Estimated by a model fitted to DFT

[ML-estimated r²SCAN+rVV10] TiRu(110) grown on LaOS(201) (remark: this method failed a lab check: work of separation): work of separation = 2.55 J/m²
[ML-estimated r²SCAN+rVV10] Sc5Ge3(0001) grown on rhombohedral Al2O3(0001) (remark: this method failed a lab check: work of separation): work of separation = 2.4 J/m²
[ML-estimated r²SCAN+rVV10] I41md NbP(101) on Fd-3m ZnRh2O4(110) (remark: this method failed a lab check: work of separation): work of separation = 3.87 J/m²
[ML-estimated r²SCAN+rVV10] C2/m TaTe2(20-1) on R3m InSe(0001) (remark: this method failed a lab check: work of separation): work of separation = 0.26 J/m²
[ML-estimated r²SCAN+rVV10] Cu(100) grown on LaZn(110): work of separation = 2.63 J/m²
[ML-estimated r²SCAN+rVV10] Mg(10-10) grown on TaB2(10-12): work of separation = 2.28 J/m²
[ML-estimated r²SCAN+rVV10] Sm2O2S(0001) grown on SbI3(0001): work of separation = 0.34 J/m²
[ML-estimated r²SCAN+rVV10] Pm-3m TbZn(110) on R-3m KTbS2(0001) (remark: this method failed a lab check: work of separation): work of separation = 0.36 J/m²
[ML-estimated r²SCAN+rVV10] fcc Co(100) grown on Cs2P3(100) (remark: this method failed a lab check: work of separation): work of separation = 1.22 J/m²
[ML-estimated r²SCAN+rVV10] I41md NbP(103) on Pm-3m TmMg(100): work of separation = 3.16 J/m²
[ML-estimated r²SCAN+rVV10] Sr3Ti2O7(001) grown on SrSe(100): work of separation = 0.49 J/m²
[ML-estimated r²SCAN+rVV10] tetragonal zirconia-type ZrO2(101)/Al3Sc(111) interface (remark: this method failed a lab check: a work of adhesion's change between two substrates): work of separation = 1.22 J/m²
[ML-estimated r²SCAN+rVV10] As(0001) grown on TaTe2(20-1): work of separation = 0.36 J/m²
[ML-estimated r²SCAN+rVV10] Au(110) grown on La2O2Te(101) (remark: this method failed a lab check: work of separation): work of separation = 0.89 J/m²
[ML-estimated r²SCAN+rVV10] Pd3S(111) grown on Mg3NF3(100) (remark: this method failed a lab check: work of separation): work of separation = 1.42 J/m²
[ML-estimated r²SCAN+rVV10] Im-3m Ta(111) on Pm-3m ZrRu(110): work of separation = 3.94 J/m²